Ir1 Sn1 Te1 (P2_1/c) | ML-G0W0 with spin-orbit coupling | predicted band gap 0.83 eV
In1 S6 Ta3 (P6_322) | ML-DFT-HSE06 | predicted band gap 0.00 eV